Estimates, from a fitted model

# ML-estimated fundamental gap [eV]; ML-estimated Debye temperature [kelvins]; ML-estimated enthalpy of formation [eV/atom]; ML-estimated average volume per atom [Å³]; ML-estimated Knoop hardness [GPa]
Sr0.08Mg0.92S is 4.88 488 -1.8 18.57 2.75
SmCl0.9Br0.1O is 4.88 305 -3.4 17.97 2.89
RbZn2B3O7 is 4.70 367 -2.4 12.98 5.7
K2Ag2Ge0.5Sn0.5Se4 is 1.92 164 -0.71 27.4 1.36
Gd3MoO6Cl3 is 3.12 315 -3.0 15.38 4.31
Yb2Te4Cd is 1.14 149 -1.2 33.6 1.58
Cs0.25Rb0.75Tl0.84Cl3 is 2.68 131 -1.5 32.0 0.66
RbFeCl2.75I0.25 (space group Pnma) is 2.93 192 -1.6 26.7 0.97
Os7IrO16 is 0.72 436 -1.0 10.80 16.8
Cs2LiFeCl6 is 2.37 188 -1.8 26.7 1.17
TaS2F (space group Pm-3m) is 1.60 234 -1.7 20.3 3.69
SiP2S6 is 3.20 214 -0.48 24.2 1.65
RbZn4BP2O11 is 5.17 394 -2.3 12.99 6.0
Zn2.73Cd0.27P2 (space group P42/nmc) is 1.27 322 -0.35 18.79 4.12
PrZnAsO0.94S0.06 is 1.79 316 -1.9 18.77 5.2
Sm0.9Ho0.1BSb2O8 is 3.50 414 -2.4 12.41 7.3
In2GePbO6 is 3.15 327 -1.7 13.89 5.5
Al2GePbO6 is 4.28 414 -2.5 12.65 7.7
Gd4V2O11 is 3.25 375 -3.4 13.40 6.4
Si0.8Ge0.2O2 is 7.33 522 -2.9 12.75 10.4
EuTlZnTe4 is 0.65 137 -0.76 32.2 1.50
Sr0.99Eu0.01Cr12O19 is 2.76 664 -2.4 9.93 20.5
Cs2TeF6 is 5.15 153 -2.6 20.7 1.07
CuGa0.3Cr0.7O2 is 2.93 458 -1.7 10.96 7.3